Estimates for ideal, clean interfaces

Crystal; Method; Work of separation [J/m²]
P63/mmc Nb2AlC(10-10) on P63/mmc Tm(0001); ML-estimated r²SCAN+rVV10; 2.8
Pnma ScAlO3(110) on Fm-3m Na2Te(111); ML-estimated r²SCAN+rVV10; 1
Pnma TlAgTe(101) on Cmcm KCuO2(010); ML-estimated r²SCAN+rVV10; 0.3
Pm3̄m trinickel silicide (111)/I4/mmm protactinium(110); ML-estimated r²SCAN+rVV10; 4.2